At the ML-DFT-r2SCAN level, cubic ScSbTe (space group #198) shows a formation energy per atom of -0.91 eV/atom.

According to ML-DFT-HSE06, amorphous lanthanum titanium silicon oxide (Ti/(La+Ti+Si) = 0.41, Si/(La+Ti+Si) = 0.09) (remark: a learned potential made the glass) has a predicted bandgap with tail states of 4.70 eV.

According to ML-DFT-r2SCAN, the (100) surface plane of monoclinic VSbO5 (space group #14) has an ionization potential of 8.63 eV.

At the ML-RPBE level, the (31-2) surface plane of monoclinic ordered PtIn0.8Ga0.2 (space group #12) shows a DFT (RPBE) adsorption energy for S* of -0.43 eV.

At the ML-r2SCAN and r2SCAN+rVV10 level, orthorhombic CsCdAuTe2 (space group #67) shows an ε(0) of 10.0.

According to ML-DFT-r2SCAN, tetragonal GeFe2As7 (space group #128) has a formation energy per atom of -0.02 eV/atom.

At the ML-DFT-r2SCAN level, amorphous Sc–Si–C–N (13 at.% Sc, 72 at.% Si, 6 at.% C and 9 at.% N, density 2.429 g/cm³) (remark: a learned potential made the glass) shows a static k value of 18.3.

According to ML-r2SCAN with HSE06 band edges, a substitutional Sn impurity at the Se site in orthorhombic Th2Se5 (space group #60) (under the most favorable growth conditions for the defect) (remark: further charges may be stable) has a defect formation enthalpy with the Fermi energy at midgap of 2.63 eV.

According to ML-r2SCAN+rVV10, monoclinic Si6H18O8As2Zn (space group #15) has a shear modulus G of 6.3 GPa.

According to ML-DFT-r2SCAN, an isolated Mo impurity in body-centered cubic Nb has a solution energy relative to the elemental solute of -0.27 eV.

According to ML-DFT-PBEsol, monoclinic TiSiTe (space group #8) has a bulk elastic modulus of 56 GPa.

According to ML-DFT-HSE06, amorphous As31Ga18Te18Se33 (remark: a learned potential made the glass) has a predicted gap without tail states of 1.76 eV.